Estimated by a model fitted to DFT

- Fd-3m Si(100) on P-31m PbSb2O6(10-12): ML-r2SCAN+rVV10 interface separation energy 2.54 J/m2
- film of P63/mmc NiAs(10-10) on R-3m Bi2Te2S(0001): ML-r2SCAN+rVV10 (remark: this method failed a lab check: work of separation) interface separation energy 0.33 J/m2
- film of I4/mcm Hf2Si(001) on F-43m CdTe(100): ML-r2SCAN+rVV10 (remark: this method failed a lab check: work of separation) interface separation energy 2.43 J/m2
- film of Fm-3m TiN(100) on Fm-3m SrF2(111): ML-r2SCAN+rVV10 (remark: this method failed a lab check: work of separation) interface separation energy 0.53 J/m2
- film of P4/mmm CuAu(001) on Cmc21 Cs2Se3(010): ML-r2SCAN+rVV10 (remark: this method failed a lab check: work of separation) interface separation energy 1.18 J/m2
- Fm-3m Cu(110) on Fd-3m Ge(111): ML-r2SCAN+rVV10 (remark: this method failed a lab check: work of separation) interface separation energy 2.46 J/m2
- film of Cmcm SrSn(001) on Fm-3m Pb(100): ML-r2SCAN+rVV10 interface separation energy 0.86 J/m2
- film of Pm-3m BaNbO3(111) on R-3m GeSb2Te4(0001): ML-r2SCAN+rVV10 (remark: this method failed a lab check: work of separation) interface separation energy 1.73 J/m2
- P-3m1 Ni2In3(0001) on Fm-3m Xe(100): ML-r2SCAN+rVV10 (remark: this method failed a lab check: work of separation) interface separation energy 0.18 J/m2
- P21212 Pd7Se4(010) on Pca21 HfO2(100): ML-r2SCAN+rVV10 (remark: this method failed a lab check: work of separation) interface separation energy 0.97 J/m2
- film of Fddd TiSi2(001) on P6/mmm HfB2(0001): ML-r2SCAN+rVV10 interface separation energy 4.7 J/m2
- film of Fm-3m Cu(100) on Fm-3m CeO2(111): ML-r2SCAN+rVV10 (remark: this method failed a lab check: work of separation) interface separation energy 1.39 J/m2
- film of P63/mmc CrSb(10-10) on P6/mmm CoSn(10-10): ML-r2SCAN+rVV10 interface separation energy 3.04 J/m2
- film of P6422 TaSi2(0001) on P6/mmm FeSn(0001): ML-r2SCAN+rVV10 interface separation energy 4.16 J/m2
- Fd-3m Lu2Sn2O7(110) on F-43m LiAlGe(110): ML-r2SCAN+rVV10 interface separation energy 1.42 J/m2
- film of Cmmm Ta5B6(010) on Fm-3m PbTe(100): ML-r2SCAN+rVV10 (remark: this method failed a lab check: work of separation) interface separation energy 1.42 J/m2